Estimates, from a fitted model

Columns: ML-estimated thermal conductivity κ [W/(m K)]; ML-estimated average volume per atom [Å³ per atom]; ML-estimated formation enthalpy [eV per atom]; ML-estimated compression modulus [gigapascals]; ML-estimated Debye θ [K]
Al$_{2}$BaGeSe$_{6}$: 0.69, 27, -1.16, 34.9, 223
CdK$_{4}$P$_{5}$ClO$_{15}$: 1.28, 15.5, -2.46, 41.2, 371
Hf2Pb3O7: 1.69, 15.1, -2.45, 93, 288
Cu$_{3}$NbS$_{2.99}$Se$_{1.01}$: 2.98, 21, -0.68, 43.8, 282
CdSr$_{2}$Se$_{3}$: 1.19, 28, -1.74, 46.1, 219
Na$_{2}$CF$_{6}$: 1.93, 13.1, -2.62, 19.6, 276
Br$_{2}$Xe: 1.06, 38, -0.10, 8.9, 102
Ga$_{3}$Nb$_{3}$Si$_{2}$Te$_{16}$: 1.21, 30, -0.40, 26.7, 177
TbLi$_{3}$Br$_{6}$: 0.62, 26, -1.96, 21.2, 186
BaSiAg$_{2}$Se$_{4}$: 0.469, 26, -0.90, 42.3, 178
CoPSSe$_{2}$: 4.72, 21, -0.36, 33.0, 211
Cu$_{2}$ZnSn$_{0.8}$Ba$_{0.2}$Se$_{4}$: 2.05, 23, -0.56, 57, 242
KY$_{0.98}$Er$_{0.02}$F$_{4}$ (I4$_{1}$/a, no. 88): 3.50, 15.1, -4.02, 55, 344
Tl3Pb2F7: 0.65, 19.7, -2.05, 27.6, 149
Ag$_{0.94}$Pd$_{0.06}$: 307, 16.9, -0.01, 110, 234
Rb3Ag(MoO4)2: 0.95, 18.5, -1.94, 31.5, 208